Output of a DFT surrogate (not first-principles results).

- Ca2AuGa2 in C2/m: ML-r²SCAN bulk modulus K 54 GPa
- SrZrN2 in P-6m2: ML-r²SCAN bulk modulus K 151 GPa
- Ba3InSb3 in No. 62: ML-r2SCAN+rVV10 bulk modulus K 31.0 GPa
- Y2Nb3N in No. 129: ML-r²SCAN bulk modulus K 112 GPa
- GdSiCo3 in Pm-3m: ML-r2SCAN+U bulk modulus K 139 GPa
- Sr3Y3ScSe8 in R-3m: ML-r²SCAN bulk modulus K 56 GPa
- Ag2MgAsS4 in No. 82: ML-r2SCAN+rVV10 bulk modulus K 54 GPa
- Rb2CsGdCl6 in No. 148: ML-r²SCAN bulk modulus K 14.3 GPa
- Pt33Se31 in R3m: ML-r2SCAN+rVV10 bulk modulus K 109 GPa
- Ca3IrIn3 in No. 160: ML-r²SCAN bulk modulus K 48.0 GPa
- Ho4Lu2Te9O36 in No. 56: ML-r²SCAN bulk modulus K 122 GPa
- K4SnCl3 in No. 217: ML-r²SCAN bulk modulus K 15.3 GPa